Machine-learning estimates, not calculations

Compound, Space group, System, Functional, Remark, Result
zincite (ZnO), -, Sn_{Zn}-Mo_{Zn}, surrogate HSE06, shallow levels aren't counted, (4+/3+) defect level above the top of the valence band 1.05 eV
cubic BN, F-43m, W_{B}-I_{N}, surrogate HSE06, shallow levels aren't counted, (3+/2+) defect level above the top of the valence band 2.33 eV
2H-MoS₂, -, Mnᵢ-Cl_{S}, estimated HSE06, shallow levels aren't counted, (2+/+) defect level above the top of the valence band 0.56 eV
zinc-blende InP, F-43m, Pᵢ-C_{P}, ML-estimated HSE06, shallow levels aren't counted, (2+/0) defect level above the top of the valence band 0.68 eV
monoclinic HfO₂, -, Mo_{Hf}-Ca_{Hf}, ML-HSE06, shallow levels aren't counted, (2+/0) defect level above the top of the valence band 0.73 eV
sinoite (Si₂N₂O), -, P_{Si}-Nb_{Si}, ML-HSE06, shallow levels aren't counted, (2−/4−) defect level above the top of the valence band 6.46 eV
theta-Al₂O₃, C2/m, V_{Al}-Cd_{Al}, ML-estimated HSE06, shallow levels aren't counted, (3−/4−) defect level above the top of the valence band 3.03 eV
4H-SiC, -, Nᵢ-Re_{C}, ML-estimated HSE06, shallow levels aren't counted, (2+/+) defect level above the top of the valence band 1.69 eV
cubic MgO, Fm-3m, Fᵢ-B_{Mg}, ML-estimated HSE06, shallow levels aren't counted, (2+/+) defect level above the top of the valence band 0.35 eV
beta-Si₃N₄, -, Sn_{Si}-Mn_{Si}, surrogate HSE06, shallow levels aren't counted, (2−/4−) defect level above the top of the valence band 4.97 eV
fluorite CaF₂, -, S_{F}-Li_{Ca}, ML-predicted HSE06, shallow levels aren't counted, acceptor ionization energy (0/−) 4.46 eV
β-Ga2O3, C2/m, Ag on Ga's site next to P on Ga's site, estimated HSE06, shallow levels aren't counted, (2+/+) defect level above the top of the valence band 0.86 eV
cuprite Cu₂O, -, W_{Cu}-Mg_{Cu}, ML-HSE06, shallow levels aren't counted, (2+/+) defect level above the top of the valence band 0.91 eV
monoclinic ZrO₂, P2₁/c, Coᵢ-Al_{Zr}, ML-estimated HSE06, shallow levels aren't counted, (2+/+) defect level above the top of the valence band 1.56 eV
rutile GeO₂, P4₂/mnm, Nᵢ-Beᵢ, estimated HSE06, shallow levels aren't counted, (4+/3+) defect level above the top of the valence band 0.16 eV
2H-WSe2, P63/mmc, Na on W's site next to O on Se's site, ML-predicted HSE06, shallow levels aren't counted, (2−/3−) defect level above the top of the valence band 1.14 eV
diamond cubic Si, Fd-3m, Sc_{Si}-Pd_{Si}, ML-estimated HSE06, shallow levels aren't counted, (+/0) defect level above the top of the valence band 0.51 eV
alpha-quartz SiO2, P3221, Be on Si's site next to Ge on Si's site, ML-HSE06, shallow levels aren't counted, (−/2−) defect level above the top of the valence band 3.04 eV
cubic C, Fd-3m, Nᵢ-V_{C}, ML-HSE06, shallow levels aren't counted, acceptor ionization energy (0/−) 2.64 eV
bixbyite In2O3, Ia-3, vacancy of In next to interstitial O, ML-predicted HSE06, shallow levels aren't counted, (+/0) defect level above the top of the valence band 1.52 eV
CuAu-I ordered InGaAs₂, P-4m2, "Zn_{In}-Cu_{In}, an ordered alloy", surrogate HSE06, shallow levels aren't counted, acceptor ionization energy (0/−) 0.1 eV
zinc-blende CdTe, F-43m, Zr_{Cd}-Hf_{Cd}, ML-HSE06, shallow levels aren't counted, (4+/2+) defect level above the top of the valence band 0.82 eV
zinc-blende ZnS, F-43m, Ag on Zn's site next to Ta on Zn's site, surrogate HSE06, shallow levels aren't counted, (+/0) defect level above the top of the valence band 0.26 eV
α-GaN, -, Beᵢ-Sb_{Ga}, surrogate HSE06, shallow levels aren't counted, (4+/2+) defect level above the top of the valence band 2.4 eV
rhombohedral LaAlO3, R-3c, Mo on La's site next to interstitial Be, ML-HSE06, shallow levels aren't counted, acceptor ionization energy (0/−) 4.54 eV
A-La₂O₃, -, Ge_{La}-Ga_{O}, estimated HSE06, shallow levels aren't counted, (2+/0) defect level above the top of the valence band 3.02 eV
tungstenite (WS₂), P6₃/mmc, V_{W}-Ba_{W}, surrogate HSE06, shallow levels aren't counted, acceptor ionization energy (0/−) 0.56 eV
wurtzite AlN, P63mc, P on Al's site next to interstitial Fe, surrogate HSE06, shallow levels aren't counted, (2+/0) defect level above the top of the valence band 3.5 eV
monoclinic HfZrO₄, Pc, "Ge_{Hf}-As_{Hf}, an ordered alloy", ML-estimated HSE06, shallow levels aren't counted, (+/−) defect level above the top of the valence band 3.46 eV
hafnon (HfSiO₄), -, V_{Hf}-In_{Hf}, ML-predicted HSE06, shallow levels aren't counted, (−/3−) defect level above the top of the valence band 2.02 eV
monoclinic InGaZnO₄, P2/m, "W_{In}-Li_{In}, an ordered alloy", surrogate HSE06, shallow levels aren't counted, (2+/+) defect level above the top of the valence band 0.17 eV
ZrSiO4, I41/amd, Ga on Zr's site next to interstitial Cr, ML-HSE06, shallow levels aren't counted, (+/0) defect level above the top of the valence band 3.63 eV